Neural-network predictions for possibly hypothetical materials (not calculations).

* BiGaO$_{3}$/NaNb$_{x}$Sb$_{1-x}$O$_{3}$ (x = 0.75) heterojunction grown on SrZrO$_{3}$(001): an ML model of a dielectric-dependent hybrid+SOC (remark: this method failed a lab check) valence band lineup (BiGaO$_{3}$ measured from NaNb$_{0.75}$Sb$_{0.25}$O$_{3}$) 0.71 eV
* ZnSn$_{4}$Te$_{5}$ (Pmmn), antisite Te on the Zn sublattice: ML-DD-RSH-CAM (remark: further charges may be stable) (+1/0) CTL above the VBM 0.01 eV
* Ir(111) on Li2O(111) (antifluorite structure): ML-r2SCAN+rVV10 with HSE06 band edges φ$_{Bn}$ 5.47 eV
* SnCu$_{2}$Se$_{2}$Si(100) (Cmc2$_{1}$): ML-r2SCAN+rVV10 ionization potential 4.73 eV
* Zn$_{2}$BaGeSb (I-4m2): ML-r2SCAN+rVV10 plasma frequency 4.78 eV
* Ni$_{3}$S$_{2}$(10-11)/ZrSi$_{2}$(021) junction: ML-r2SCAN+rVV10 (remark: this method failed a lab check) separation work 1.79 J/m²
* ZnCdHg$_{2}$S$_{4}$ (I-42m), Li atom occupying a Zn lattice site, growth conditions giving the lowest defect formation energy: ML-r2SCAN with HSE06 band edges (remark: further charges may be stable) defect formation energy at mid-gap 0.34 eV
* 1L-BiOI in contact with Td-WTe$_{2}$: ML-r2SCAN+rVV10 with HSE06 band edges (remark: this method failed a lab check) φ$_{Bn}$ -0.10 eV
* Ga(010) on a zircon-structured YPO$_{4}$(100) substrate: ML-r2SCAN+rVV10 with HSE06 band edges φ$_{Bn}$ 3.48 eV
* AlZnTi$_{3}$(010) (Cmcm): ML-r²SCAN E$_{vac}$ − E$_{F}$ 4.17 eV
* BaLi$_{2}$GeO$_{4}$ (Pmn2$_{1}$), at a temperature of 300 K: ML-r²SCAN isotopically pure lattice thermal conductivity 2.69 W m-1 K-1
* Nb6Si5 (P21/m), Nb and Si on each other's sites, charge: 0: ML-r²SCAN energy cost of swapping two nearby atoms 3.55 eV